{"compound": "α-Co2Si(001)/high-temperature BaSiO3(001)", "method": "ML-r²SCAN+rVV10 with HSE06 band edges", "remark": "this method failed a lab check", "Schottky barrier height for electrons [eV]": 2.14}
{"compound": "orthorhombic HfSi(001)/hexagonal BaNiO3(10-10)", "method": "ML-r²SCAN+rVV10 with HSE06 band edges", "remark": "this method failed a lab check", "Schottky barrier height for electrons [eV]": 0.50}
{"compound": "tetragonal Nb5Si3(110)/cubic ZnSe(110)", "method": "ML-r²SCAN+rVV10 with HSE06 band edges", "remark": "this method failed a lab check", "Schottky barrier height for electrons [eV]": 0.65}
{"compound": "tetragonal YB4(100)/rhombohedral Al2O3(0001)", "method": "ML-r²SCAN+rVV10 with HSE06 band edges", "remark": "this method failed a lab check", "Schottky barrier height for electrons [eV]": 3.89}
{"compound": "P-31m Ta2N(10-10) on P-3m1 La2O2S(0001)", "method": "ML-r²SCAN+rVV10 with HSE06 band edges", "remark": "this method failed a lab check", "Schottky barrier height for electrons [eV]": 0.88}
{"compound": "I4/mcm Ta2Ni(101) on Pmc21 AlInN2(100) [wurtzite (11-20)]", "method": "ML-r²SCAN+rVV10 with HSE06 band edges", "remark": "this method failed a lab check", "Schottky barrier height for electrons [eV]": 0.34}
{"compound": "hexagonal NbN(10-11)/hexagonal WSe2(0001)", "method": "ML-r²SCAN+rVV10 with HSE06 band edges", "remark": "this method failed a lab check", "Schottky barrier height for electrons [eV]": 0.42}
{"compound": "body-centered cubic Na(110)/hexagonal AgCoO2(0001)", "method": "ML-r²SCAN+rVV10 with HSE06 band edges", "remark": "this method failed a lab check", "Schottky barrier height for electrons [eV]": 1.13}
{"compound": "D0a Cu3Al(100)/tetragonal ZnSnAs2(110)", "method": "ML-r²SCAN+rVV10 with HSE06 band edges", "remark": "this method failed a lab check", "Schottky barrier height for electrons [eV]": 0.05}
{"compound": "tetragonal NbPd3(112)/zircon-type ThSiO4(100)", "method": "ML-r²SCAN+rVV10 with HSE06 band edges", "remark": "this method failed a lab check", "Schottky barrier height for electrons [eV]": 2.60}
{"compound": "Fm-3m Pb(100) on R-3m CdCN2(01-12)", "method": "ML-r²SCAN+rVV10 with HSE06 band edges", "remark": "this method failed a lab check", "Schottky barrier height for electrons [eV]": 2.01}
{"compound": "TiSi2(010) [Cmcm]/tetragonal MgH2(100)", "method": "ML-r²SCAN+rVV10 with HSE06 band edges", "remark": "this method failed a lab check", "Schottky barrier height for electrons [eV]": 1.42}
{"compound": "Fm-3m NdSe(100) on Pnma GeS(001), fit 3", "method": "ML-r²SCAN+rVV10 with HSE06 band edges", "remark": "this method failed a lab check; 4f levels left out", "Schottky barrier height for electrons [eV]": 0.67}
{"compound": "hexagonal Zn(10-10)/trirutile MgSb2O6(101), lattice match 2", "method": "ML-r²SCAN+rVV10 with HSE06 band edges", "remark": "this method failed a lab check", "Schottky barrier height for electrons [eV]": 0.03}
{"compound": "fcc Cu(100)/orthorhombic SiSe2(100), lattice match 2", "method": "ML-r²SCAN+rVV10 with HSE06 band edges", "remark": "this method failed a lab check", "Schottky barrier height for electrons [eV]": 0.56}
{"compound": "P63/mmc Cr2AlC(0001) on R-3c LaAlO3(10-14)", "method": "ML-r²SCAN+rVV10 with HSE06 band edges", "remark": "this method failed a lab check", "Schottky barrier height for electrons [eV]": 1.19}